Surrogate-model predictions

## zinc blende SiGe, interstitial Be neighboring La on the Ge site, ordered arrangement of the alloy atoms
ML-HSE06 results
binding energy E$_{b}$ (positive = bound) for ($\mathrm{La_{Ge}}$-$\mathrm{Be_{i}}$)′ from $\mathrm{La_{Ge}}$′ + $\mathrm{Be_{i}}^{×}$: 0.44 eV

## c-diindium trioxide, Sn on the In site neighboring Cd on the In site
ML-predicted HSE06 results
remark: shallow levels aren't counted
transition level ε(+1/0) measured from the VBM: 0.44 eV

## cubic boron nitride (BN) (F$\bar{4}$3m), interstitial O neighboring Sn on the B site
ML-estimated HSE06 results
binding energy E$_{b}$ (positive = bound) for Fermi level in the middle of the gap: 0.09 eV

## monoclinic hafnium(IV) oxide, Pd diffusing interstitially, doubly positive
ML-r2SCAN results
migration barrier: 3.66 eV

## β-gallium sesquioxide, native O interstitial neighboring interstitial N
surrogate HSE06 results
binding energy E$_{b}$ (positive = bound) for neutral defects: 0.65 eV

## zinc-blende ZnS (F-43m), Na on Zn's site next to interstitial Mn
ML-predicted HSE06 results
remark: shallow levels aren't counted
transition level ε(+2/+1) measured from the VBM: 0.69 eV

## α-quartz SiO2 (P3221), As on Si's site next to interstitial Cr
estimated HSE06 results
binding energy E$_{b}$ (positive = bound) for ($\mathrm{As_{Si}}$-$\mathrm{Cr_{i}}$)$^{×}$ from $\mathrm{As_{Si}}$′ + $\mathrm{Cr_{i}}^{•}$: 2.45 eV

## rhombohedral perovskite lanthanum aluminium oxide, N on the O site neighboring B on the Al site
surrogate HSE06 results
remark: shallow levels aren't counted
transition level ε(+5/+4) measured from the VBM: 0.21 eV

## β-trisilicon tetranitride, Zn on the Si site neighboring Hf on the Si site
surrogate HSE06 results
binding energy E$_{b}$ (positive = bound) for ($\mathrm{Hf_{Si}}$-$\mathrm{Zn_{Si}}$)′′′ from $\mathrm{Hf_{Si}}$′ + $\mathrm{Zn_{Si}}$′′: -0.85 eV

## α-aluminum(III) oxide, interstitial Be neighboring Ca on the Al site
ML-HSE06 results
binding energy E$_{b}$ (positive = bound) for ($\mathrm{Ca_{Al}}$-$\mathrm{Be_{i}}$)′ from $\mathrm{Ca_{Al}}$′ + $\mathrm{Be_{i}}^{×}$: 0.33 eV

## C (Fd-3m), K on C's site next to Mg on C's site
estimated HSE06 results
remark: shallow levels aren't counted
transition level ε(−1/−2) measured from the VBM: 3.72 eV

## zinc-blende GaSb (F-43m), interstitial Co next to interstitial Co
surrogate HSE06 results
binding energy E$_{b}$ (positive = bound) for ($\mathrm{Co_{i}}$-$\mathrm{Co_{i}}$)$^{••}$ from $\mathrm{Co_{i}}^{•}$ + $\mathrm{Co_{i}}^{•}$: -0.12 eV

## hexagonal lanthanum sesquioxide (P$\bar{3}$m1), F on the O site neighboring As on the O site
surrogate HSE06 results
binding energy E$_{b}$ (positive = bound) for ($\mathrm{As_{O}}$-$\mathrm{F_{O}}$)$^{••••••••}$ from $\mathrm{As_{O}}^{•••••••}$ + $\mathrm{F_{O}}^{•}$: -0.77 eV

## α-calcium difluoride, native F interstitial neighboring Cd on the Ca site
surrogate HSE06 results
remark: shallow levels aren't counted
transition level ε(+1/0) measured from the VBM: 1.29 eV

## monoclinic zirconium(IV) oxide, interstitial N neighboring S on the O site
ML-predicted HSE06 results
remark: shallow levels aren't counted
transition level ε(−1/−2) measured from the VBM: 3.67 eV

## tungstenite (tungsten(IV) sulfide) (P6$_{3}$/mmc), Sr on the W site neighboring C on the S site
ML-estimated HSE06 results
binding energy E$_{b}$ (positive = bound) for neutral defects: 1.29 eV

## cadmium(II) telluride (CdTe), interstitial O neighboring a Cd monovacancy
ML-predicted HSE06 results
remark: shallow levels aren't counted
transition level ε(+1/0) measured down from the CBM: 1.39 eV

## diamond cubic Si (Fd-3m), interstitial Cr next to interstitial O
surrogate HSE06 results
binding energy E$_{b}$ (positive = bound) for ($\mathrm{Cr_{i}}$-$\mathrm{O_{i}}$)$^{×}$ from $\mathrm{Cr_{i}}^{×}$ + $\mathrm{O_{i}}^{×}$: 0.55 eV

## zircon-type hafnium(IV) silicate, Sn on the Si site neighboring Na on the Hf site
ML-estimated HSE06 results
binding energy E$_{b}$ (positive = bound) for ($\mathrm{Na_{Hf}}$-$\mathrm{Sn_{Si}}$)$^{×}$ from $\mathrm{Na_{Hf}}^{×}$ + $\mathrm{Sn_{Si}}^{×}$: 0.5 eV

## germanium (Ge), interstitial H neighboring a native Ge interstitial
surrogate HSE06 results
binding energy E$_{b}$ (positive = bound) for ($\mathrm{Ge_{i}}$-$\mathrm{H_{i}}$)$^{•}$ from $\mathrm{Ge_{i}}^{×}$ + $\mathrm{H_{i}}^{•}$: 1.97 eV

## monoclinic indium gallium zinc oxide (InGaZnO$_{4}$) (P2/m), Mg on the Ga site neighboring Lu on the Ga site, ordered arrangement of the alloy atoms
ML-HSE06 results
remark: shallow levels aren't counted
transition level ε(0/−1) measured from the VBM: 0.56 eV

## ZnTe (F-43m), H migration by the interstitial mechanism, zinc-blende, charge -1
ML-predicted HSE06 results
migration barrier: 0.93 eV

## aluminium nitride (AlN), Zn on the Al site neighboring P on the N site
ML-HSE06 results
binding energy E$_{b}$ (positive = bound) for neutral defects: 1.25 eV

## 4H-carborundum, interstitial O neighboring Se on the Si site
surrogate HSE06 results
binding energy E$_{b}$ (positive = bound) for Fermi level at the conduction band minimum: 0.86 eV